| compound | method | remark | result |
|---|---|---|---|
| melt-quenched amorphous As₅Ge₄₅Te₅₀ | an ML model of a learned potential | - | ρ_mass 5.39 g/cm³ |
| Sb₂AsS₂(20-1) grown on orthorhombic BiVO₄(010) | ML-r2SCAN+rVV10 | this method failed a lab check | interface separation energy 0.36 J m⁻² |